compound, functional, remark, electron barrier from the first layer into the second [eV]
InAlAs (In content 68.75%)/InP interface on InAs(001), ML-HSE06+SOC, this method failed a lab check, 0.07
In0.1875Ga0.8125As0.75Sb0.25/Al0.625Ga0.375As0.75P0.25 interface on GaAs(001), ML-HSE06+SOC, this method failed a lab check, 0.28
InGaAs (In content 93.75%)/AlGaSb (Al content 75%) interface on Al0.5625Ga0.4375Sb(001), ML-HSE06+SOC, this method failed a lab check, 1.44
In0.375Ga0.625As0.25Sb0.75/In0.6875Al0.3125As on AlAs0.125Sb0.875(001), ML-HSE06+SOC, this method failed a lab check, -0.14
InPSb (Sb content 31.25%)/GaSb interface on InAs0.5P0.5(001), ML-HSE06+SOC, this method failed a lab check, 0.62
GeSn (Sn content 6.25%)/SiGe (Ge content 6.25%) interface on ZnS(001), ML-HSE06+SOC, this method failed a lab check, -0.23
Si0.46875Ge0.53125/Si0.15625Ge0.84375 on Ge(001), ML-HSE06+SOC, this method failed a lab check, 0.33
InGaAs (In content 43.75%)/GaAsP (P content 18.75%) interface on GaAs(001), ML-HSE06+SOC, this method failed a lab check, 0.44
CdS/In0.5625Al0.1875Ga0.25As on In0.375Ga0.625As(001), ML-HSE06+SOC, this method failed a lab check, 0.18
In0.3125Ga0.6875As0.75Sb0.25/InGaAs (In content 68.75%) interface on GaAs(001), ML-HSE06+SOC, this method failed a lab check, -0.32
MgS/ZnMgSe (Zn content 75%) interface on Zn0.5Cd0.5Se(001), ML-HSE06+SOC, this method failed a lab check, -0.61
In0.625Ga0.375As0.875Sb0.125/In0.0625Al0.875Ga0.0625As on GaSb(001), ML-HSE06+SOC, this method failed a lab check, 0.81